Surrogate-model predictions

## NaCl-type HgPo(100)/hexagonal AuSn(10-11) interface
surrogate r²SCAN+rVV10 results
interface separation energy: 1.13 J/m²

## rhombohedral LiPb(10-11)/rhombohedral Fe2O3(0001) interface
surrogate r²SCAN+rVV10 results
remark: this method failed a lab check: work of separation
interface separation energy: 2.51 J/m²

## tetragonal PtS(101)/tetragonal RbAlF4(001) interface
surrogate r²SCAN+rVV10 results
interface separation energy: 0.14 J/m²

## Co2Si-type Ni2Ge(101)/hexagonal PdTe(0001) interface
surrogate r²SCAN+rVV10 results
interface separation energy: 2.44 J/m²